Machine-learning estimates, not calculations

When Fm-3m Al(100) on P42/nmc Nb4O5(100) is calculated with surrogate r2SCAN+rVV10, the work of separation is 2.8 J m-2.
We ran surrogate r2SCAN+rVV10 on cubic YPt3(110)/orthorhombic hafnium disilicide (010) and found that its work of separation is 4.4 J m-2.
When Fm-3m CoSi2(111) on Pm-3n Nb3Te(111) is calculated with surrogate r2SCAN+rVV10, the work of separation is 3.8 J m-2.
When cubic HoTl(111)/tetragonal CoPt(101) is calculated with surrogate r2SCAN+rVV10, the work of separation is 3.3 J m-2.
When orthorhombic scandium(III) telluride (001)/cubic titanium nickel tin (110) is calculated with surrogate r2SCAN+rVV10, the work of separation is 2 J m-2.
We ran surrogate r2SCAN+rVV10 on orthorhombic dimolybdenum carbide (101)/cubic germanium telluride (111) (remark: this method failed a lab check: work of separation) and found that its work of separation is 2.4 J m-2.
When Pm-3m ZrIr3(100) on Cmcm TiSi2(001) is calculated with surrogate r2SCAN+rVV10, the work of separation is 5.1 J m-2.
We ran surrogate r2SCAN+rVV10 on I4/mmm Pt2Si(100) on Fm-3m AgBr(100) (remark: this method failed a lab check: work of separation) and found that its work of separation is 1.2 J m-2.
When α-Li3N(10-10)/tetragonal terbium oxytelluride (102) is calculated with surrogate r2SCAN+rVV10, the work of separation is 1.3 J m-2.
We ran surrogate r2SCAN+rVV10 on cubic LuPd(111)/hexagonal hafnium(10-11) and found that its work of separation is 3.2 J m-2.
When orthorhombic indium monosulfide (010)/rhombohedral MgAl2Se4(0001) is calculated with surrogate r2SCAN+rVV10, the work of separation is 0.2 J m-2.
When C15 HfMo2(110)/cubic gallium phosphide (110) is calculated with surrogate r2SCAN+rVV10 (remark: this method failed a lab check: work of separation), the work of separation is 3.5 J m-2.
We ran surrogate r2SCAN+rVV10 on tantalum nitride (11-20) (P-62m)/tetragonal lanthanum oxychloride (001) (remark: this method failed a lab check: work of separation) and found that its work of separation is 0.3 J m-2.
When rhombohedral Ti8C5(0001)/bcc molybdenum(100) is calculated with surrogate r2SCAN+rVV10, the work of separation is 5.2 J m-2.
We ran surrogate r2SCAN+rVV10 on Fm-3m PrH2(111) on Fm-3m Ag(110) and found that its work of separation is 1.4 J m-2.
When fcc platinum(100)/orthorhombic Cu2SnTe3(010) is calculated with surrogate r2SCAN+rVV10, the work of separation is 2.5 J m-2.